compound, space group, case, theory, remark, VBM depth below vacuum [eV]
CsLaMnTe3, Cmcm, "(001) surface, from the bulk band edges", ML-r2SCAN+rVV10, -, 4.98
monoclinic Ru3Sr2O8(31-1) surface, "C2/m, monoclinic", from the bulk band edges, ML-HSE06 hybrid DFT, -, 5.35
rhombohedral TiNiS3(13-41) surface, "R-3, rhombohedral", from the bulk band edges, ML-r2SCAN+U, -, 6.14
PbZrO3, C2/m, "(001) surface, from the bulk band edges", ML-HSE06 hybrid DFT, -, 5.48
monoclinic Y8Si7CO28(310) surface, "Cm, monoclinic", from the bulk band edges, ML-HSE06 hybrid DFT, -, 7.99
Re3S5Cl7, P21/m, "(10-1) surface, from the bulk band edges", ML-HSE06 hybrid DFT, -, 6.72
LaYCrN4, P21/m, "(011) surface, from the bulk band edges", ML-r2SCAN meta-GGA, -, 3.86
triclinic Nb2Rb4Si8O23(001) surface, "P-1, triclinic", from the bulk band edges, ML-r2SCAN meta-GGA, -, 6.59
chalcopyrite Ga0.5Al0.5P(105) surface, -, from the bulk band edges, ML-r2SCAN+rVV10, -, 5.72
monoclinic ScOF(12-1) surface, "P2_1/c, monoclinic", from the bulk band edges, ML-HSE06 hybrid DFT, -, 8.18
monoclinic YO2K(100) surface, "P2_1/m, monoclinic", from the bulk band edges, ML-r2SCAN meta-GGA, -, 3.33
orthorhombic BePdS2(110) surface, "Pmc2_1, orthorhombic", from the bulk band edges, ML-r2SCAN meta-GGA, -, 5.89
trigonal ScLaTeO6(10-12) surface, "P-31c, trigonal", from the bulk band edges, ML-r2SCAN meta-GGA, -, 7.33
Ba4W3O10, Cmce, "(010) surface, from the bulk band edges", ML-r2SCAN meta-GGA, -, 1.72
monoclinic ZnCsPO4(010) surface, -, from the bulk band edges, ML-HSE06 hybrid DFT, -, 7.40
orthorhombic Ga2SiSe4(001) surface, "I222, orthorhombic", from the bulk band edges, ML-r2SCAN+rVV10, -, 5.63
tetragonal MoFr3F8(100) surface, "I-42m, tetragonal", from the bulk band edges, ML-HSE06 hybrid DFT, -, 6.02
monoclinic ordered Ba0.5Sr0.25Ca0.25O(20-1) surface, "P2/m, monoclinic", from the bulk band edges, ML-r2SCAN+rVV10, -, 3.24
calcium ferrite-type In2SrO4(001) surface, -, from the bulk band edges, ML-HSE06 hybrid DFT, -, 6.74
K2CdAs(SH)S3, P-1, "(001) surface, from the bulk band edges", ML-HSE06 hybrid DFT, -, 5.49
triclinic V6Fe4Sr3O24(001) surface, "P-1, triclinic", from the bulk band edges, ML-r2SCAN+U, -, 7.08
LaAuSnTe3, Cmcm, "(132) surface, from the bulk band edges", ML-HSE06 hybrid DFT, -, 4.69
orthorhombic Cu2Mg3O5(114) surface, "Immm, orthorhombic", from the bulk band edges, ML-HSE06 hybrid DFT, -, 5.52
PrP5, P21/m, "(100) surface, from the bulk band edges", ML-r2SCAN meta-GGA, 4f levels left out, 4.12
orthorhombic NbKO2F2(110) surface, "Pbcm, orthorhombic", from the bulk band edges, ML-r2SCAN meta-GGA, -, 6.43
orthorhombic Nb3LaSr2O11(010) surface, "Immm, orthorhombic", from the bulk band edges, ML-HSE06 hybrid DFT, -, 7.57
monoclinic WTl2OF5(101) surface, "C2, monoclinic", from the bulk band edges, ML-HSE06 hybrid DFT, -, 5.70
rhombohedral Re6Sc2S11(11-20) surface, "R-3c, rhombohedral", from the bulk band edges, ML-HSE06 hybrid DFT, -, 5.49
monoclinic CsEuC2O6(001) surface, "C2/c, monoclinic", from the bulk band edges, ML-r2SCAN+U, -, 5.68
cubic double perovskite TaYBa2O6(110) surface, -, from the bulk band edges, ML-r2SCAN meta-GGA, -, 5.89
rhombohedral FeCuO2(0001) surface, "R-3, rhombohedral", from the bulk band edges, ML-HSE06 hybrid DFT, -, 5.81
Ca4In2Te2S5, P4/mbm, "(101) surface, from the bulk band edges", ML-HSE06 hybrid DFT, -, 5.53